Machine-learning estimates, not calculations

When ZrGe(110) (Pnma)/Nb₄AlC₃(0001) (P6₃/mmc) is calculated with ML-predicted r²SCAN+rVV10, the work of separation is 3.4 J/m². We ran ML-predicted r²SCAN+rVV10 on W(110) (Im3̄m)/La₂O₃(110) (Ia3̄) (remark: this method failed a lab check: work of separation) and found that its work of separation is 1.4 J/m². When Hf(0001) (P6₃/mmc)/B(101̄1) (R3̄m) is calculated with ML-predicted r²SCAN+rVV10 (remark: this method failed a lab check: work of separation), the work of separation is 4.8 J/m². When Ag(100) (Fm3̄m)/TiSi₂(111) (Fddd) is calculated with ML-predicted r²SCAN+rVV10, the work of separation is 1.8 J/m². We ran ML-predicted r²SCAN+rVV10 on Nb₄N₅(001) (I4/m)/Ru(0001) (P6₃/mmc) and found that its work of separation is 2.9 J/m². We ran ML-predicted r²SCAN+rVV10 on fluorite-type BaF₂(111) with a Pt(111) overlayer (remark: this method failed a lab check: a work of adhesion's change between two substrates) and found that its work of separation is 0.6 J/m². We ran ML-predicted r²SCAN+rVV10 on La-terminated X1 oxyorthosilicate-type La₂SiO₅(010) with a Ba(110) overlayer (remark: this method failed a lab check: a work of adhesion's change between two substrates) and found that its work of separation is 0.8 J/m². We ran ML-predicted r²SCAN+rVV10 on Pd₃Sn(111) (Pm3̄m)/Sb₂TeSe₂(0001) (R3m) (remark: this method failed a lab check: work of separation) and found that its work of separation is 0.9 J/m². We ran ML-predicted r²SCAN+rVV10 on MgAu(111) (Pm3̄m)/Ti₂O(0001) (P3̄m1) and found that its work of separation is 3.2 J/m². When TaO₂(110) (P4₂/mnm)/Ti₂Se(100) (Pnnm) is calculated with ML-predicted r²SCAN+rVV10, the work of separation is 1.9 J/m². We ran ML-predicted r²SCAN+rVV10 on Nb₃B₄(001) (Immm)/LaSb(100) (Fm3̄m) and found that its work of separation is 2.8 J/m². When SrY₂O₄(001) (Pnma)/La₂O₂S(0001) (P3̄m1) is calculated with ML-predicted r²SCAN+rVV10, the work of separation is 1.2 J/m². When ScAs(100) (Fm3̄m)/YCuS₂(100) (Pnma) is calculated with ML-predicted r²SCAN+rVV10 (remark: this method failed a lab check: work of separation), the work of separation is 0.8 J/m². When Fe(110) (Im3̄m)/Si(100) (Fd3̄m) is calculated with ML-predicted r²SCAN+rVV10 (remark: this method failed a lab check: work of separation), the work of separation is 3.4 J/m². When Li₃N(101̄0) (P6/mmm)/ZnAs(100) (Pbca) is calculated with ML-predicted r²SCAN+rVV10, the work of separation is 0.7 J/m². We ran ML-predicted r²SCAN+rVV10 on F-43m AlP(110) on P-3m1 CaMg2N2(0001) and found that its work of separation is 1.1 J/m².